ML estimates (not first-principles results):

[ML-DFT-r2SCAN] K2Ge(OH)6 (space group R-3): shear modulus = 20.0 GPa